Values estimated by a neural network for materials that may not exist (not calculations).

When MAX-phase Ti2AlN(0001)/SiO2(001) [P4_12_12] is calculated with ML-r²SCAN+rVV10 (remark: this method failed a lab check), the interfacial work of separation is 3.2 J/m2.